Surrogate-model predictions for real and hypothetical materials (not calculations):

1. Cu1 Ni1 Te2 (space group Pc, monoclinic): ML-r²SCAN resistivity times mean free path 16.9 ×10⁻¹⁶ Ω m²
2. Ca3Gd2Mg12Sc6Si12 (space group Immm): ML-r²SCAN resistivity times mean free path 52.2 ×10⁻¹⁶ Ω m²
3. U2CdHgBi2Se4 (space group Ibam): ML-r²SCAN resistivity times mean free path 45.7 ×10⁻¹⁶ Ω m²
4. Ag7 Co10 La4 Pt1 (space group C2/m, monoclinic): ML-r²SCAN resistivity times mean free path 26.8 ×10⁻¹⁶ Ω m²
5. Zn4Ga (space group Fdd2): ML-r²SCAN resistivity times mean free path 10.3 ×10⁻¹⁶ Ω m²
6. Cr2 Mn3 (space group P4_132, cubic): ML-r²SCAN resistivity times mean free path 42.0 ×10⁻¹⁶ Ω m²
7. Ti2Fe2RhIrGa2 (space group P-4m2): ML-r²SCAN resistivity times mean free path 401 ×10⁻¹⁶ Ω m²
8. B1 Mo1 V1 Zr1 (space group F-43m, cubic): ML-r²SCAN resistivity times mean free path 20.2 ×10⁻¹⁶ Ω m²
9. Cu4 Fe3 Pd7 Zr1 (space group I4/mmm, tetragonal): ML-r²SCAN resistivity times mean free path 16.1 ×10⁻¹⁶ Ω m²
10. Nb3Al3Ti (space group Fd-3m): ML-r²SCAN resistivity times mean free path 26.6 ×10⁻¹⁶ Ω m²
11. Ag6 Al2 Cr3 Pt3 Sc6 (space group P1, triclinic): ML-r²SCAN resistivity times mean free path 27.6 ×10⁻¹⁶ Ω m²
12. F1 Mg10 Si6 (space group I-42m, tetragonal): ML-r²SCAN resistivity times mean free path 40.2 ×10⁻¹⁶ Ω m²
13. Nb1 Se6 Ta1 V1 (space group C2/m, monoclinic): ML-r²SCAN+rVV10 resistivity times mean free path 82 ×10⁻¹⁶ Ω m²
14. Ga4 La2 Ni1 Pt3 (space group P-4m2, tetragonal): ML-r²SCAN resistivity times mean free path 13.3 ×10⁻¹⁶ Ω m²
15. Cd2HfIr3 (space group P-3m1): ML-r²SCAN resistivity times mean free path 16.3 ×10⁻¹⁶ Ω m²
16. Pt6 Rh5 Sc1 (space group Immm, orthorhombic): ML-r²SCAN resistivity times mean free path 9.0 ×10⁻¹⁶ Ω m²
17. Ag1 Au21 In15 Sn8 (space group P222_1, orthorhombic): ML-r²SCAN resistivity times mean free path 14.3 ×10⁻¹⁶ Ω m²
18. Li4 Pu3 S8 Zr1 (space group R-3m, rhombohedral): ML-r²SCAN resistivity times mean free path 86 ×10⁻¹⁶ Ω m²
19. Cu9 Rh7 Sc2 Se24 Zn2 (space group P4/mmm, tetragonal): ML-r²SCAN resistivity times mean free path 36.2 ×10⁻¹⁶ Ω m²
20. Sc2 Ti5 W1 (space group I4/mmm, tetragonal): ML-r²SCAN resistivity times mean free path 14.9 ×10⁻¹⁶ Ω m²
21. La2 Si1 Zr3 (space group Fd-3m, cubic): ML-r²SCAN resistivity times mean free path 24.1 ×10⁻¹⁶ Ω m²
22. Y2V3Mg (space group Cm): ML-r²SCAN resistivity times mean free path 29.1 ×10⁻¹⁶ Ω m²
23. Pt1 Sn8 Y4 (space group Pmm2, orthorhombic): ML-r²SCAN resistivity times mean free path 23.9 ×10⁻¹⁶ Ω m²
24. Sc6SiSe2S3 (space group C2/m): ML-r²SCAN resistivity times mean free path 17.5 ×10⁻¹⁶ Ω m²